Estimates, from a fitted model

Columns: ML-estimated E_g [eV]; ML-estimated bulk modulus K [GPa]; ML-estimated enthalpy of formation from the elements [eV/atom]; ML-estimated high-frequency dielectric constant
K0.1In1.9Se2.9 is 1.74 30.7 -0.65 6.8
Bi2Gd2Se9Tl2 is 0.69 39.2 -0.89 12.4
BCaInO4 is 4.66 118 -2.70 3.13
Bi7Cl9O6 is 3.28 49.5 -1.29 5.6
CaF4H2Si is 8.39 34.2 -2.58 2.16
K2Be4B4O11 is 7.48 53 -2.80 2.40
AlSb0.99As0.01 is 1.65 57 -0.26 10.1
Y0.16ErAl3B3.84O12 (R32, #155) is 7.16 191 -3.20 2.97
Li2InSe is 1.47 34.0 -0.89 7.2
Ag5AsBr11S4Yb3 is 1.78 25.3 -1.08 4.83
Rb2Sn0.97Te0.03Cl6 (Fm-3m, #225) is 3.98 12.0 -1.73 2.75
Cl5SbTeZn2 is 2.79 20.8 -1.06 4.35
Cs3Sb0.62Bi1.38Cl9 is 2.87 14.6 -1.61 3.58
AgGaSe4Sn (I-42d, #122) is 1.53 32.7 -0.49 7.4
ordered SiTe1.5S0.5 (Cm, #8) is 1.70 14.4 -0.31 6.3
Tb0.3CeTm0.7S3 (Pnma) is 1.31 80 -2.38 6.8